Machine-learning estimates, not calculations

[ML-predicted r2SCAN+rVV10] cobalt aluminide (100) [Pm-3m]/gold(III) oxide (110) [Fdd2] (remark: this method failed a lab check: work of separation): interface separation energy = 5.53 J/m2
[ML-predicted r2SCAN+rVV10] hafnium dihydride (112) [I4/mmm]/erbium arsenide (100) [Fm-3m]: interface separation energy = 1.57 J/m2
[ML-predicted r2SCAN+rVV10] P4/mmm TaRu(111) on Fm-3m ZrN(100): interface separation energy = 3.05 J/m2
[ML-predicted r2SCAN+rVV10] Pm-3m Ni3Ge(100) on Pnma TiB(001): interface separation energy = 5.36 J/m2
[ML-predicted r2SCAN+rVV10] Pmn21 WTe2(001) on Im-3m V(100): interface separation energy = 1.64 J/m2
[ML-predicted r2SCAN+rVV10] neodymium monotelluride (100) [Fm-3m]/Mo3B2(201) [P4/mbm]: interface separation energy = 2.07 J/m2
[ML-predicted r2SCAN+rVV10] magnesium(0001) [P6_3/mmc]/YCu5(0001) [P6/mmm]: interface separation energy = 2.17 J/m2
[ML-predicted r2SCAN+rVV10] zirconium silicon sulfide (001) [P4/nmm]/hafnium oxide (001) [Pbca] (remark: this method failed a lab check: work of separation): interface separation energy = 1.19 J/m2
[ML-predicted r2SCAN+rVV10] P63/mmc Ru(10-10) on R-3m Sb2Te3(0001) (remark: this method failed a lab check: work of separation): interface separation energy = 2.06 J/m2
[ML-predicted r2SCAN+rVV10] Hf3Ge2(111) [P4/mbm]/trivanadium silicide (110) [Pm-3n]: interface separation energy = 4.26 J/m2
[ML-predicted r2SCAN+rVV10] baryte-structured barium sulfate (100) with a vanadium(110) overlayer (remark: this method failed a lab check: a work of adhesion's change between two substrates): work of interfacial separation per unit area = 0.97 J/m2
[ML-predicted r2SCAN+rVV10] Hf3Te2(001) [I4/mmm]/strontium titanate (100) [Pm-3m] (remark: this method failed a lab check: work of separation): interface separation energy = 0.43 J/m2
[ML-predicted r2SCAN+rVV10] SrMg2N2(10-11) [P-3m1]/copper aluminum ditelluride (110) [I-42d]: interface separation energy = 0.92 J/m2
[ML-predicted r2SCAN+rVV10] potassium aurate (010) [Pmmm]/InGaO3(11-20) [P6_3/mmc]: interface separation energy = 0.64 J/m2
[ML-predicted r2SCAN+rVV10] I4/mcm Mo5Si3(100) on P63/mmc Tb(0001): interface separation energy = 3.65 J/m2
[ML-predicted r2SCAN+rVV10] Pt2B(0001) [P6_3/mmc]/Pd2B(101) [Pnnm]: interface separation energy = 3.39 J/m2
[ML-predicted r2SCAN+rVV10] rock salt-structured titanium nitride (110) with a platinum(001) overlayer (remark: this method has passed no lab check, and failed one on pairs that react): work of interfacial separation per unit area = 3.82 J/m2
[ML-predicted r2SCAN+rVV10] Pnma Ca2Sn(100) on I41/amd TaBO4(110): interface separation energy = 1.12 J/m2
[ML-predicted r2SCAN+rVV10] sodium chloride (110) [Fm-3m]/CaIn2P2(10-10) [P6_3/mmc]: interface separation energy = 0.38 J/m2
[ML-predicted r2SCAN+rVV10] niobium gallium carbide (0001) [P6_3/mmc]/Ag2BaGeS4(110) [I-42m] (remark: this method failed a lab check: work of separation): interface separation energy = 2.74 J/m2
[ML-predicted r2SCAN+rVV10] sodium sulfide (110) [Fm-3m]/SiGe(110) [F-43m]: interface separation energy = 0.93 J/m2
[ML-predicted r2SCAN+rVV10] YAg(100) [Pm-3m]/zinc telluride (110) [F-43m] (remark: this method failed a lab check: work of separation): interface separation energy = 1.92 J/m2
[ML-predicted r2SCAN+rVV10] potassium trisulfide (100) [Cmc2_1]/cesium auride (110) [Pm-3m]: interface separation energy = 0.4 J/m2
[ML-predicted r2SCAN+rVV10] Pnma Nb2C(100) on P212121 GeF2(100) (remark: this method failed a lab check: work of separation): interface separation energy = 3 J/m2
[ML-predicted r2SCAN+rVV10] Ba3P14(010) [P2_1/c]/tin dioxide (110) [P4_2/mnm]: interface separation energy = 1.13 J/m2
[ML-predicted r2SCAN+rVV10] P63/mmc Hf(0001) on Pm-3m ZrRh3(100): interface separation energy = 6.1 J/m2
[ML-predicted r2SCAN+rVV10] 4H SiC(0001)B on R-3 MgPSe3(0001): interface separation energy = 0.56 J/m2
[ML-predicted r2SCAN+rVV10] Ag3Sn(100) [Pmmn]/magnesium oxide (100) [Fm-3m] (remark: this method failed a lab check: work of separation): interface separation energy = 0.58 J/m2
[ML-predicted r2SCAN+rVV10] NiMnSb(110) [F-43m]/Sb2Te2Se(0001) [R-3m] (remark: this method failed a lab check: work of separation): interface separation energy = 0.72 J/m2
[ML-predicted r2SCAN+rVV10] Ru5Si3(110) [Pbam]/yttrium hexaboride (110) [Pm-3m]: interface separation energy = 4.71 J/m2
[ML-predicted r2SCAN+rVV10] pseudobrookite-structured tantalum(V) nitride (110) with a potassium(110) overlayer (remark: this method failed its lab check): work of interfacial separation per unit area = 1.02 J/m2
[ML-predicted r2SCAN+rVV10] nickel diantimonide (010) [Pnnm]/Ag2BaGeS4(110) [I-42m] (remark: this method failed a lab check: work of separation): interface separation energy = 0.83 J/m2